# Learned estimates of DFT results for materials that may not exist

amorphous ZrO2 with a crystalline TaWN2 metal gate
functional: ML-r²SCAN
remark: a learned potential made the glass; this method failed a lab check
effective gate work function φm,eff: 4.4 eV

GeVTe3 (R-3, no. 148)
functional: ML-r²SCAN+rVV10
bulk modulus B: 30 GPa

MgAlPdSBr7(001) (C222, no. 21), from the bulk band edges
functional: ML-r²SCAN+rVV10
IP: 7.0 eV

La3B5O12(110) (I-43m, no. 217)
functional: ML-r²SCAN
surface energy per unit area: 0.9 J/m^2